Task: estimate the ML-DFT (r2SCAN) result for K3SbS4 (space group P42/mcm).
Answer: electronic permittivity 3.63

Q: What does ML-hybrid DFT (HSE06) give for C4H12AuN (space group P4/nmm)?
A: The electronic permittivity is 2.81.

Q: What does ML-DFT (r2SCAN) give for Ba$_2$O$_3$ (space group R$\bar{3}$)?
A: The electronic permittivity by r2SCAN is 3.60.

Task: estimate the ML-hybrid DFT (HSE06) result for Ce8Pt2HfO20 (space group P63mc).
Answer: electronic permittivity 6.08

Task: estimate the ML-r²SCAN and r²SCAN+rVV10 result for In$_3$Ga$_5$B$_2$Sb$_{10}$ (space group I$\bar{4}$2d).
Answer: electronic permittivity 15.8

Q: What does ML-hybrid DFT (HSE06) give for LiSr2(CN2)Cl3 (space group Fd-3m)?
A: The electronic permittivity is 2.91.

Task: estimate the ML-DFT (r2SCAN) result for Cs$_3$CuCl$_5$ (space group Ibam).
Answer: electronic permittivity by r2SCAN 2.92

Task: estimate the ML-hybrid DFT (HSE06) result for MgTiF$_6$ (space group Fm$\bar{3}$m).
Answer: electronic permittivity 2.07

Task: estimate the ML-DFT (r2SCAN) result for SrGe$_7$P$_{12}$ (space group R$\bar{3}$).
Answer: electronic permittivity 11.8

Q: What does ML-DFT (r2SCAN) give for Mg$_3$ZnO$_4$ (space group C2/m)?
A: The electronic permittivity by r2SCAN is 3.35.

Task: estimate the ML-DFT (r2SCAN) result for Ba$_2$Ge$_3$BS$_{12}$ (space group P$\bar{1}$).
Answer: electronic permittivity 5.10

Task: estimate the ML-hybrid DFT (HSE06) result for HgAl$_2$Ni$_2$O$_6$ (space group P$\bar{3}$1m).
Answer: electronic permittivity 4.12

Task: estimate the ML-PBE0 result for SrCl2F4 (space group Fddd).
Answer: electronic permittivity 2.36

Task: estimate the ML-hybrid DFT (HSE06) result for SrCa2(PO4)2 (space group R-3m).
Answer: electronic permittivity 2.93

Task: estimate the ML-DFT (r2SCAN) result for SbVSe$_5$ (space group Cc).
Answer: electronic permittivity 10.3

Q: What does ML-hybrid DFT (HSE06) give for CaZr$_2$O$_2$N$_2$ (space group P$\bar{1}$)?
A: The electronic permittivity is 5.31.

Q: What does ML-DFT (r2SCAN) give for Ac$_{12}$Sc$_6$Sb$_2$Te$_9$W$_2$O$_{28}$ (space group Fmmm)?
A: The electronic permittivity by r2SCAN is 6.49.

Q: What does ML-DFT (r2SCAN) give for Al2AgSb3Pb2O13 (space group P21/c)?
A: The electronic permittivity is 4.43.

Q: What does ML-DFT (r2SCAN) give for RbLiB$_2$C$_8$N$_8$ (space group Ibca)?
A: The electronic permittivity is 2.19.

Task: estimate the ML-DFT (r2SCAN) result for Ag$_4$SeS$_3$O$_{12}$ (space group P$\bar{4}$m2).
Answer: electronic permittivity 3.34

Q: What does ML-DFT (r2SCAN) give for CoTa$_3$O$_9$ (space group P4mm)?
A: The electronic permittivity is 6.11.

Task: estimate the ML-DFT (r2SCAN) result for Cs$_2$HfGeTe$_7$Ir$_2$ (space group P$\bar{3}$m1).
Answer: electronic permittivity by r2SCAN 11.1

Q: What does ML-DFT (r2SCAN) give for Fr$_3$Ba$_2$VO$_{10}$ (space group Imm2)?
A: The electronic permittivity by r2SCAN is 3.08.

Task: estimate the ML-DFT (r2SCAN) result for YAg(SO$_4$)$_2$ (space group P2$_1$/m).
Answer: electronic permittivity by r2SCAN 2.87